Calculated results with some random noise added

Calculations on Se on Si's site next to Te on Si's site in silicon with approximate HSE06 yield a reaction energy gain for Se_Si(+1) + Te_Si(+1) → Se_Si–Te_Si(+2) of 1.3 eV. With approximate HSE06, we obtain for C in place of one O atom next to S at an O site in monoclinic HfO2 (remark: a level of C_O–S_O may be missing) a transition level above valence band (+2/+1) of 2.71 eV. With approximate HSE06, we obtain for the W interstitial, q = +1 in 3C-SiC (unpaired electrons: 1) a migration energy (in all three dimensions) of 1.84 eV. Calculations on diffusing Mo interstitials in charge state +5 in GeO2 (rutile, unpaired electrons: 1) with approximate HSE06 (remark: r2SCAN's barrier changed by +0.49 eV from the smaller supercell to the larger, so it may not be converged in the cell's size) yield a long-range migration barrier (along [0 1 0]) of 2.9 eV. With approximate HSE06, we obtain for F on O's site next to P on Si's site in HfSiO4 [I41/amd] (remark: some electrons of F_O–P_Si(-6) may be the host's own; F_O–P_Si(-6) may not be converged; the host may rearrange around F_O–P_Si(-6); the host may rearrange around F_O(-1); some electrons of P_Si(-5) may be the host's own; P_Si(-5) may not be converged) a binding energy (Fermi level at the conduction band's bottom) of 1.36 eV. Calculations on an empty Sn lattice site next to substitutional F on the O site in rutile SnO2 with approximate HSE06 (remark: the host may rearrange around F_O–v_Sn(+1); F_O–v_Sn can rearrange into a lower defect; v_Sn(0) can rearrange into a lower defect; the host may rearrange around v_Sn(0); v_Sn can rearrange into a lower defect) yield a complex binding energy for total charge +1 of 1.37 eV. With approximate HSE06, we obtain for interstitial nitrogen diffusion in InP [F-43m] (zinc-blende, charge +1, unpaired electrons: 2) (remark: If the spin changes on the way, to 0 unpaired electrons, the barrier in r2SCAN could be as low as 1.08 eV; If the spin changes on the way, to 0 unpaired electrons, the barrier in HSE06 could be as low as 1.18 eV) a long-range migration barrier (in all three dimensions) of 1.9 eV. Calculations on the Mo monovacancy next to substitutional Cl on the S site in bulk 2H-MoS2 with approximate HSE06 yield a binding energy of the -1 complex of 2.19 eV.